Compound  Space group  System  Theory  Remark  Result
monoclinic MnHg2O4  #15  -  ML-r2SCAN+D4  -  mean lattice thermal conductivity with one isotope of each element at 300 K by the Boltzmann equation in r2SCAN 5.9 W/(m K)
NaCr6Te6Se2  Immm  -  ML-r2SCAN+rVV10  -  energy of formation -0.58 eV per atom
amorphous SiO2/HfO2 with a mixed-oxide dipole layer (75% Zr, 25% Gd)  -  -  ML-r²SCAN  a learned potential made the glass; this method failed a lab check; the HfO2 is largely crystalline  threshold shift -0.167 V
hexagonal YLa3SeS5  #174  -  ML-r2SCAN+rVV10  -  shear modulus 36.6 GPa
Ga2O3-SiO2 glass (molar ratio 57.5:42.5)  -  -  ML-r²SCAN  a learned potential made the glass  static dielectric constant 8.7
Cu2MgIn  P3m1  -  ML-r²SCAN  without LO-TO splitting  top optical phonon 247 cm⁻¹
Sc5Si3/aluminum antimonide (001)  -  -  ML-r²SCAN  -  interface energy 0.33 J/m²
amorphous Ga0.6Ti0.4O1.46N0.16 on GaN  -  -  ML-r2SCAN with hybrid band edges  a learned potential made the glass; this method failed a lab check  electron barrier 1.03 eV
(11-20) trigonal Ga5MgN6 surface  #157  -  ML-r²SCAN  -  work function 5.32 eV
amorphous SiO2/HfO2 with a mixed-oxide dipole layer (75% Pm, 25% Pa)  -  -  ML-r²SCAN  a learned potential made the glass; this method failed a lab check; the HfO2 is largely crystalline  threshold shift -0.377 V
(2 1 0) tetragonal CrHf2B2 surface  #127  -  ML-r²SCAN  -  surface energy 2.88 J/m²
(10-10) hexagonal Pu5Ga5Ge6Pd8 surface  #194  -  ML-r²SCAN  -  adsorption energy of F by r2SCAN -1.98 eV
GaAl5  Cmmm  -  ML-OFR2  -  estimated band gap 0.00 eV
Se56Ge25Si19 glass  -  -  ML-r2SCAN+D3  a learned potential made the glass  formation energy -0.23 eV/atom
copper(001) coating on lanthanum oxychloride (001)  -  -  ML-r2SCAN+rVV10 with HSE06 band edges  -  electron barrier 1.57 eV
1L bismuth selenide on an yttrium(0001) electrode  -  -  ML-r2SCAN+rVV10  -  unrelaxed work of separation 5.33 J/m²
cubic S6Mg23Si  #225  -  ML-r2SCAN, quasi-harmonic to first order  -  mean linear thermal expansion at 300 K by r2SCAN 18.9 10⁻⁶/K
BSi  Pnma  neutral Si vacancy, Si-rich  ML-r²SCAN  -  defect formation energy 2.30 eV
amorphous Si0.6Ga0.4O1.8 on Si3Ge  -  -  ML-r2SCAN with hybrid band edges  a learned potential made the glass; this method failed a lab check  electron barrier 1.58 eV
Cu3Au(111) on La2SiO5(−101) (X1 oxyorthosilicate structure)  -  -  ML-r2SCAN+rVV10 with HSE06 band edges  -  electron barrier 3.01 eV
amorphous Cu66Ti19Al15 oxide  -  -  ML-r2SCAN+rVV10  a learned potential made the glass  Young's modulus 91 GPa
(10-14) rhombohedral AgSbTi2O6 surface  #146  -  ML-r2SCAN+rVV10  -  surface energy 0.77 J/m²
orthorhombic NiMgGe  #62  -  ML-r²SCAN  -  mean linear thermal expansion at 300 K 14.9 ppm/K
orthorhombic Tl32LiNa7S32  #65  -  ML-r²SCAN  -  estimated band gap 0.16 eV
aluminum arsenide (100)/cubic hafnium oxide (110) interface, fit 2  -  -  ML-r2SCAN+rVV10  this method failed a lab check  work of separation 1.54 J/m²
monoclinic Hf3Zr4Co6Sb9Pd2  #8  -  ML-r²SCAN  -  estimated band gap 0.00 eV
copper on top of zirconia, interfacial oxygen 4.5 nm⁻²  -  -  ML-r²SCAN  a learned potential made the glass  unrelaxed work of separation 2.78 J/m²
hexagonal tungsten sulfide selenide  #187  Br atom occupying a S lattice site  ML-HSE  further charges may be stable  transition level above valence band (+1/0) 1.06 eV
tetragonal ZnCdMg2S4  #121  -  ML-r²SCAN  -  electronic permittivity 4.53
LaCd(100)/zirconium monotelluride (10-10) interface  -  -  ML-r2SCAN+rVV10  this method failed a lab check  work of separation 1.63 J/m²
(1 0 0) cubic RhZn15Te16 surface  #217  from the bulk band edges  ML-HSE  -  ionization potential 5.34 eV
tetragonal RhNi13Ga8Ti3Sc3Th  #111  -  ML-r²SCAN  -  shear modulus 48.1 GPa